Estimates, from a fitted model

# ML-estimated high-frequency permittivity; ML-estimated total thermal conductivity [W/(m K)]; ML-estimated energy of formation [eV/atom]; ML-estimated fundamental band gap [electron-volts]; ML-estimated Debye temperature [K]
Cd₀.₈₅Hg₀.₁₅Br₂ | 3.84, 0.74, -1.00, 3.8, 137
EuCd₁.₅₈Zn₀.₄₂P₂ | 12.3, 2.69, -0.77, 1.2, 269
Li₀.₉₈Cs₀.₀₂F | 1.94, 8.5, -3.21, 12.6, 655
AlPSe₀.₄O₃.₆ | 2.39, 2.69, -2.76, 5.8, 401
Fe₀.₉₇Co₀.₀₃Se | 10.0, 4.04, -0.35, 0.9, 205
Na₃TbCl₆ | 2.64, 1.08, -2.32, 6.2, 230
Ga0.8In0.2P | 9.1, 20.0, -0.48, 2.2, 405
As2Se5 (P63/mmc) | 8.7, 1.36, -0.07, 1.7, 159
Sr3La2O6 | 3.83, 1.58, -3.34, 5.0, 362
Ba₄As₀.₇₈P₁.₈₂ | 8.9, 0.75, -1.17, 0.9, 185
Fe₀.₈₅Cr₂Cu₀.₁₅S₄ (Fd3̄m) | 11.9, 2.64, -0.74, 0.9, 378
SrZn₃Sn₄O₁₂ | 3.90, 3.31, -2.08, 3.7, 501
MnBi0.09Sb1.91Te4 | 30.2, 1.14, -0.25, 0.17, 164
P₀.₁₉Ti₀.₈₁O₂ | 4.64, 3.20, -3.13, 3.2, 594
Sb₂Ga₄TeSi | 13.7, 5.3, -0.19, 1.0, 273
HNbGeS₅ | 6.5, 1.86, -0.63, 1.9, 240
BaSe0.9S0.1 | 4.76, 3.05, -2.33, 3.3, 208
rubidium lead fluoride (RbPbF₃) (Pm3̄m) | 2.69, 1.16, -2.57, 4.6, 202
In0.4Al0.6N | 4.86, 22.0, -0.98, 3.2, 605
tungsten trisulphide (WS₃) | 8.6, 8.4, -0.53, 1.6, 212
Mg0.67Fe0.33O | 3.54, 8.1, -2.56, 3.0, 701
KNbGeO₅ (Pnma) | 3.58, 1.99, -2.44, 3.8, 415
BaZr(PO₄)₂ | 2.91, 2.79, -3.18, 5.8, 409
Cd(HF2)2 | 2.03, 1.80, -2.04, 7.6, 269
Zn₃Al₂Si₃O₁₂ | 3.07, 3.86, -2.88, 6.3, 675
NaGaS₂ | 4.25, 3.50, -1.18, 3.6, 265
Cs₂WO₃ | 3.61, 1.83, -1.96, 1.9, 184
Al₀.₉In₀.₁N | 4.34, 18.9, -1.47, 5.0, 820
Cl₆ISc | 3.52, 1.00, -1.33, 2.7, 158
Cs3Na6Gd2Br15 | 2.84, 0.53, -2.01, 4.8, 149
Cr₀.₉Br₀.₁F₃ | 2.68, 2.81, -2.78, 2.8, 391
NF5 | 1.93, 1.50, -0.68, 7.1, 170